Surrogate-model predictions

α-quartz silica, (P_Si + Be_i) complex by ML-HSE06 (remark: shallow levels aren't counted) → (3+/1+) level relative to the valence band maximum 2.76 eV
wurtzite aluminum nitride, (Sn_Al + v_Al) complex by ML-HSE06 → binding energy Eb (neutral defects, positive means attraction) 3.72 eV
cubic indium phosphide in F-43m, (Ag_In + Sr_In) complex by ML-HSE06 → binding energy Eb ((Ag_In–Sr_In) (q = -2) formed from Ag_In (q = -1) + Sr_In (q = -1), positive means attraction) -0.06 eV
magnesium oxide in Fm-3m, (Sr_Mg + N_i) complex by estimated HSE06 → binding energy Eb ((Sr_Mg–N_i) (q = +2) formed from Sr_Mg (q = 0) + N_i (q = +2), positive means attraction) 0.28 eV
silicon in Fd-3m, Br_i migration, diamond-cubic, charge state -1 by ML-estimated r²SCAN → migration barrier 1.02 eV
HZO in Pc, (Ag_Hf + C_O) complex, alloy with ordered site occupancy by ML-HSE06 → binding energy Eb (neutral defects, positive means attraction) 7.81 eV
InGaZnO4 in P2/m, Ta migration by the interstitial mechanism, ordered crystalline, charge +2 by ML-estimated HSE06 → migration barrier 1.19 eV
wurtzite gallium nitride in P6_3mc, complex formed by Fe at an interstitial site and vanadium at an interstitial site by estimated HSE06 (remark: shallow levels aren't counted) → (5+/4+) level relative to the valence band maximum 0.09 eV
h-boron nitride in P6_3/mmc, (Li_B + v_N) complex by surrogate HSE06 → binding energy Eb (neutral defects, positive means attraction) 6.13 eV
monoclinic zirconia, (S_O + O_i) complex by ML-HSE06 → binding energy Eb ((S_O–O_i) (q = +4) formed from S_O (q = +4) + O_i (q = 0), positive means attraction) 3.12 eV
diamond (carbon), (Cd_C + Ga_C) complex by estimated HSE06 → binding energy Eb ((Cd_C–Ga_C) (q = +1) formed from Cd_C (q = +1) + Ga_C (q = 0), positive means attraction) 4.09 eV
bixbyite In2O3 in Ia-3, Ta on In's site next to a vacancy of In by ML-estimated HSE06 (remark: shallow levels aren't counted) → (2+/1-) level relative to the valence band maximum 1.45 eV
SiC in P63mc, Mo migration by the interstitial mechanism, 4H, charge +2 by ML-r²SCAN → migration barrier 2.98 eV
beta-silicon nitride, (Ge_Si + Zr_Si) complex by ML-HSE06 → binding energy Eb ((Ge_Si–Zr_Si) (q = -2) formed from Ge_Si (q = -2) + Zr_Si (q = 0), positive means attraction) 0.65 eV
boron arsenide in F-43m, vacancy-assisted diffusion of substitutional La on B sites, zinc-blende, charge state +1 by ML-predicted HSE06 → migration barrier 4.13 eV
monoclinic hafnium oxide in P2_1/c, (In_Hf + v_Hf) complex by ML-estimated HSE06 (remark: shallow levels aren't counted) → (1-/3-) level's depth below the conduction band minimum 3.57 eV